According to ML-r²SCAN, MnP2O7 (001) (space group #9) (from the bulk band edges) has an ionization potential (IP) of 9.30 eV.
According to ML-r²SCAN, Eu3GaO6 (110) (space group #36) (from the bulk band edges) has an ionization potential (IP) of 4.67 eV.
According to ML-r²SCAN, Ca7Y2Ta14Cd5O50 (100) (space group #4) (from the bulk band edges) has an ionization potential (IP) of 6.51 eV.
At the ML-HSE level, NaAlI4 (010) (space group #62) (from the bulk band edges) shows an ionization potential (IP) of 7.06 eV.
According to ML-r2SCAN+rVV10, the (100) surface of Be2SnSiP4 (space group I-4) (from the bulk band edges) has an ionization potential (IP) of 5.57 eV.
According to ML-r2SCAN+U, MgLaCoO4 (110) (space group #107) (from the bulk band edges) has an ionization potential (IP) of 5.89 eV.
At the ML-HSE level, CaBPO5 (10-10) (space group #152) (from the bulk band edges) shows an ionization potential (IP) of 8.94 eV.
According to ML-r2SCAN+rVV10, the (001) surface of Ba2GeSnS4 (space group P2/m) (from the bulk band edges) has an ionization potential (IP) of 3.55 eV.
At the ML-HSE level, ZrHfO4 (101) (space group #88) (from the bulk band edges) shows an ionization potential (IP) of 7.32 eV.
According to ML-HSE, Mg3CdTe4 (210) (space group #215) (from the bulk band edges) has an ionization potential (IP) of 6.55 eV.
At the ML-HSE level, BaErCuS3 (001) (space group #63) (from the bulk band edges) (remark: 4f levels left out) shows an ionization potential (IP) of 4.90 eV.
According to ML-HSE, LuBiSe3 (01-15) (space group #160) (from the bulk band edges) has an ionization potential (IP) of 5.57 eV.
At the ML-r2SCAN+U level, LiLa2RuO6 (11-1) (space group #14) (from the bulk band edges) shows an ionization potential (IP) of 5.20 eV.
According to ML-HSE, C11H14N4O2 (11-2) (space group #1) (from the bulk band edges) has an ionization potential (IP) of 6.29 eV.
According to ML-HSE, Ba2GaO2N (010) (space group #36) (from the bulk band edges) has an ionization potential (IP) of 2.66 eV.
At the ML-r²SCAN level, CuAs2 (100) (space group #14) (from the bulk band edges) shows an ionization potential (IP) of 4.29 eV.
According to ML-HSE, RbLuF4 (001) (space group #63) (from the bulk band edges) has an ionization potential (IP) of 8.83 eV.
According to ML-r²SCAN, Ba2BiIrO6 (0001) (space group #148) (from the bulk band edges) has an ionization potential (IP) of 3.04 eV.
According to ML-HSE, C8H8LiN4O2Se2 (010) (space group #14) (from the bulk band edges) has an ionization potential (IP) of 5.66 eV.
According to ML-HSE, the (10-10) surface of Dy4Mg2CdS9 (space group R3) (from the bulk band edges) (remark: 4f levels left out) has an ionization potential (IP) of 6.56 eV.
According to ML-r2SCAN+rVV10, BaVSe4 (110) (space group #31) (from the bulk band edges) has an ionization potential (IP) of 4.84 eV.
At the ML-r²SCAN level, MgB2O4 (40-1) (space group #15) (from the bulk band edges) shows an ionization potential (IP) of 7.78 eV.
At the ML-r²SCAN level, AgErO2 (100) (space group #33) (from the bulk band edges) (remark: 4f levels left out) shows an ionization potential (IP) of 5.21 eV.
According to ML-HSE, Zn2BPN4 (103) (space group #82) (from the bulk band edges) has an ionization potential (IP) of 6.92 eV.
According to ML-r2SCAN+rVV10, GeS (130) (space group #36) (from the bulk band edges) has an ionization potential (IP) of 5.17 eV.
According to ML-HSE, Bi4(As2Se6)3 (112) (space group #2) (from the bulk band edges) has an ionization potential (IP) of 5.81 eV.
According to ML-HSE, VTaO4 (100) (space group #109) (from the bulk band edges) has an ionization potential (IP) of 7.07 eV.
According to ML-HSE, Ba35ZnO36 (010) (space group #8) (from the bulk band edges) has an ionization potential (IP) of 3.54 eV.
According to ML-r2SCAN+rVV10, antifluorite Na2Te (111) (from the bulk band edges) has an ionization potential (IP) of 4.30 eV.
At the ML-r²SCAN level, K2Cd2RhF10 (111) (space group #225) (from the bulk band edges) shows an ionization potential (IP) of 6.48 eV.
According to ML-r2SCAN+U, the (11-1) surface of BaV(PO4)2 (space group C2/m) (from the bulk band edges) has an ionization potential (IP) of 7.17 eV.
At the ML-HSE level, the (110) surface of Sn3SiO5 (space group P2/c) (from the bulk band edges) shows an ionization potential (IP) of 5.23 eV.